| Compound | Space group | Functional | Result |
|---|---|---|---|
| Sr5Ca5MoWAu4 | Pmm2 | ML-r2SCAN | intraband plasma frequency 1.87 eV |
| ScRu2Ge | P4/mmm, No. 123 | ML-r2SCAN | intraband plasma frequency 5.07 eV |
| Sr2CuZn4Ag3 | P-4m2, No. 115 | ML-r2SCAN | intraband plasma frequency 5.27 eV |
| Zr3Si2GeRh15 | I4/mmm | ML-r2SCAN, from the Fermi surface | average unscreened plasma frequency 3.89 eV |
| Ca2Cu4Si3As | P4mm, No. 99 | ML-r2SCAN | intraband plasma frequency 4.78 eV |
| ZrNb5Si4 | Amm2, No. 38 | ML-r2SCAN | r2SCAN plasma frequency 2.74 eV |
| InCu3Ge2 | C2/m, No. 12 | ML-r2SCAN | intraband plasma frequency 5.47 eV |
| PtTi35N36 | P4/mmm | ML-r2SCAN | intraband plasma frequency 4.57 eV |